# ML estimates for materials that may not exist (not first-principles results)

Within ML-r2SCAN and PBEsol+U, Ge2WO5 (P-1) is found to have an ε$_{inf}$ of 5.8.

Within ML-DFT (r2SCAN), Al2 Bi1 O6 Sb1 (No. 142) is found to have an ε$_{inf}$ of 4.4.

Within ML-DFT (r2SCAN), Fr$_{2}$Zr$_{3}$OF$_{12}$ (R-3m) is found to have an ε$_{inf}$ of 2.6.

KLi3ThO4 (P21/m) was studied in ML-hybrid DFT (HSE06), where its ε$_{inf}$ equals 3.1.

Within ML-hybrid DFT (HSE06), CsNa$_{2}$TlF$_{6}$ (R3) is found to have an ε$_{inf}$ of 2.1.

Ca$_{3}$ZnZr$_{2}$Ti$_{2}$O$_{12}$ (P4$_{2}$/n) was studied in ML-DFT (r2SCAN), where its r2SCAN high-frequency relative permittivity equals 5.1.

Within ML-hybrid DFT (HSE06), Fe$_{2}$In$_{3}$VO$_{9}$ (P1) is found to have an ε$_{inf}$ of 4.9.

Within ML-DFT (r2SCAN), Zr$_{3}$Tl$_{6}$GeF$_{20}$ (Cmm2) is found to have an ε$_{inf}$ of 2.9.

GaCrMoO$_{6}$ (Pc) was studied in ML-r2SCAN+U and HSE06, where its ε$_{inf}$ equals 5.9.

Within ML-DFT (r2SCAN), AgZnAuS$_{3}$ (C222$_{1}$) is found to have a r2SCAN high-frequency relative permittivity of 9.

Within ML-DFT (r2SCAN), lithium bromide (LiBr) (P6$_{3}$mc) is found to have a r2SCAN high-frequency relative permittivity of 2.7.

Within ML-hybrid DFT (HSE06), LaAc$_{5}$P$_{6}$ (C2/m) is found to have an ε$_{inf}$ of 13.

Within ML-DFT (r2SCAN), Cs2SmMnN4 (P21/m) is found to have a r2SCAN high-frequency relative permittivity of 5.9.

Cd$_{8}$Ga$_{8}$P$_{8}$OS$_{7}$ (P1) was studied in ML-hybrid DFT (HSE06), where its ε$_{inf}$ equals 6.9.

C$_{6}$H$_{12}$Na$_{2}$O$_{12}$S$_{2}$ (P-1) was studied in ML-r2SCAN and r2SCAN+rVV10, where its ε$_{inf}$ equals 2.6.

LaCr$_{2}$NiSbO$_{8}$ (Fd-3m) was studied in ML-HSE06, on the structure from r2SCAN+U, where its ε$_{inf}$ equals 4.5.

HfGe(SeO$_{4}$)$_{3}$ (R3c) was studied in ML-hybrid DFT (HSE06), where its ε$_{inf}$ equals 2.9.

Cs$_{7}$Mg$_{2}$Cu$_{2}$F$_{15}$ (P2$_{1}$/c) was studied in ML-DFT (r2SCAN), where its ε$_{inf}$ equals 2.4.

Within ML-hybrid DFT (HSE06), TlSrAs (P4/nmm) is found to have an ε$_{inf}$ of 13.

Sr$_{2}$ZrF$_{8}$ (I-42m) was studied in ML-DFT (r2SCAN), where its ε$_{inf}$ equals 2.3.

Within ML-PBE0, Rb$_{4}$SrHf$_{6}$Sc$_{2}$O$_{18}$ (C2) is found to have an ε$_{inf}$ of 3.4.

NaGa3O2F6 (P-3m1) was studied in ML-DFT (r2SCAN), where its r2SCAN high-frequency relative permittivity equals 2.4.

Fr$_{2}$Np$_{2}$O$_{7}$ (C2/m) was studied in ML-hybrid DFT (HSE06), where its ε$_{inf}$ equals 3.6.

Within ML-hybrid DFT (HSE06), ZrSi$_{2}$N$_{4}$ (P3$_{1}$) is found to have an ε$_{inf}$ of 5.3.

KLuCdSe$_{3}$ (Cmcm) was studied in ML-hybrid DFT (HSE06), where its ε$_{inf}$ equals 5.2.

V2Ru3Ge2 (R3m) was studied in ML-DFT (r2SCAN), where its ε$_{inf}$ equals 32.

PtTiMoO$_{6}$ (P4$_{2}$nm) was studied in ML-hybrid DFT (HSE06), where its ε$_{inf}$ equals 8.

Ba$_{3}$ScInS$_{6}$ (R-3c) was studied in ML-hybrid DFT (HSE06), where its ε$_{inf}$ equals 5.4.

Within ML-r2SCAN and HSE06, NiGeF$_{6}$ (R-3) is found to have an ε$_{inf}$ of 2.2.

Within ML-hybrid DFT (HSE06), zinc diselenite (ZnSe$_{2}$O$_{5}$) (Pbcn) is found to have an ε$_{inf}$ of 3.7.

LaHf2Cl11 (Ibam) was studied in ML-DFT (r2SCAN), where its r2SCAN high-frequency relative permittivity equals 3.1.

Within ML-DFT (r2SCAN), Mg$_{3}$Hf$_{4}$Co$_{4}$Cu$_{3}$Sb$_{7}$ (Imm2) is found to have a r2SCAN high-frequency relative permittivity of 20.